Estimated by a model fitted to DFT

compound & space group & case & method & migration barrier [eV] \\
\hline
tetragonal ZrO$_{2}$ & P4$_{2}$/nmc & Cl$_\text{i}$ diffusion, q = +3 & ML-DFT-r2SCAN & 1.8 \\